Estimated by a model fitted to DFT

compound & symmetry & system & method & result \\
\hline
Si & - & La_Si-As_Si associate & estimated HSE06 & complex binding energy ((As_Si-La_Si)× from As_Si• + La_Si′, energy released on pairing) 1 eV \\
AlN & - & Zr_Al-Mn_Al associate & ML-predicted HSE06 & complex binding energy (EF at the CBM, energy released on pairing) 0.14 eV \\
monoclinic ZrO2 & #14 & Na_Zr-Ag_Zr associate & estimated HSE06 & complex binding energy ((Ag_Zr-Na_Zr)′′ from Ag_Zr′ + Na_Zr′, energy released on pairing) 0.91 eV \\
zinc-blende GaAs & F-43m & Al on Ga's site next to O on As's site & ML-estimated HSE06 & complex binding energy ((Al_Ga-O_As)• from Al_Ga× + O_As•, energy released on pairing) 0.4 eV \\